Predictions of a model fitted to DFT for possibly hypothetical materials (not first-principles results):

When F vacancy in K2MgHgF6 in Fm-3m is calculated with ML-HSE (remark: further charges may be stable), the donor level (+/0) above Ev is 3.72 eV.

We ran ML-r²SCAN with HSE06 band edges on yttrium-site zirconium in SrY2O4 (strontium yttrium oxide) in Fd-3m (remark: further charges may be stable) and found that its donor level (+/0) above Ev is 4.90 eV.

When O on Ge's site in CdGeO2 in I-42d is calculated with ML-HSE (remark: further charges may be stable), the donor level (+/0) above Ev is 0.47 eV.

When Sr vacancy in BaSr3N2H2 in P212121 is calculated with ML-HSE (remark: further charges may be stable), the donor level (+/0) above Ev is 0.85 eV.

We ran ML-HSE on copper-site indium in BaCu6Ge2S8 in Pbcm (remark: further charges may be stable) and found that its donor level (+/0) above Ev is 1.06 eV.

When interstitial B in BOF in P4/nmm is calculated with ML-DD-RSH-CAM (remark: further charges may be stable), the donor level (+/0) above Ev is 6.97 eV.

When boron-site carbon in Be2TaBO6 in Ibam is calculated with ML-DD-RSH-CAM (remark: further charges may be stable), the donor level (+/0) above Ev is 5.22 eV.

We ran ML-DD-RSH-CAM on I on Cs's site in Cs5N2I4 in P2/m (remark: further charges may be stable) and found that its donor level (+/0) above Ev is 1.41 eV.

When sulfur-site lanthanum in Ge3S5 in P21 is calculated with ML-r²SCAN+rVV10 with HSE06 band edges (remark: further charges may be stable), the donor level (+/0) above Ev is 1.55 eV.

We ran ML-HSE on copper-site magnesium in SrCu2GeS4 in P3221 (remark: further charges may be stable) and found that its donor level (+/0) above Ev is 2.14 eV.

We ran ML-r²SCAN with HSE06 band edges on zinc-site cerium in cation-ordered wurtzite Zn3WN4 (remark: further charges may be stable) and found that its donor level (+/0) above Ev is 3.24 eV.

We ran ML-HSE on silver-site neodymium in Ag6Mo10O33 in P-1 (remark: further charges may be stable; 4f levels left out) and found that its donor level (+/0) above Ev is 2.60 eV.

When barium-site yttrium in BaTaF7 in Pa-3 is calculated with ML-HSE (remark: further charges may be stable), the donor level (+/0) above Ev is 6.82 eV.

We ran ML-HSE on antisite copper on the silver sublattice in Ag2Cu3F8 in C2/m (remark: further charges may be stable) and found that its donor level (+/0) above Ev is 1.60 eV.

We ran ML-DD-RSH-CAM on phosphorus-site sulfur in MgP2 in P43212 (remark: further charges may be stable) and found that its donor level (+/0) above Ev is 1.63 eV.

When N vacancy in GaN in P63mc is calculated with ML-HSE (remark: further charges may be stable), the donor level (+/0) above Ev is 3.02 eV.

When oxygen-site fluorine in SrZn2O3 in Immm is calculated with ML-r²SCAN with HSE06 band edges (remark: further charges may be stable), the donor level (+/0) above Ev is 2.98 eV.

When O vacancy in Sb5O7I in P21/c is calculated with ML-DD-RSH-CAM (remark: further charges may be stable), the donor level (+/0) above Ev is 1.93 eV.

We ran ML-r²SCAN with HSE06 band edges on antisite niobium on the gallium sublattice in GaNbO4 (gallium niobate) in I41/amd (remark: further charges may be stable) and found that its donor level (+/0) above Ev is 4.07 eV.

We ran ML-HSE on an oxygen monovacancy in Sr3Ac2O6 in I4/mmm (remark: further charges may be stable) and found that its donor level (+/0) above Ev is 3.55 eV.

We ran ML-DD-RSH-CAM on a phosphorus monovacancy in Be5Zn7P8 in P-4m2 (remark: further charges may be stable) and found that its donor level (+/0) above Ev is 0.86 eV.

We ran ML-HSE on interstitial Li in LiPaN2 in Cm (remark: further charges may be stable) and found that its donor level (+/0) above Ev is 2.65 eV.

When interstitial O in CaTiTeO6 in P312 is calculated with ML-HSE (remark: further charges may be stable), the donor level (+/0) above Ev is 1.60 eV.

When oxygen-site carbon in SrGeO3 (strontium germanate) in P212121 is calculated with ML-HSE (remark: further charges may be stable), the donor level (+/0) above Ev is 3.25 eV.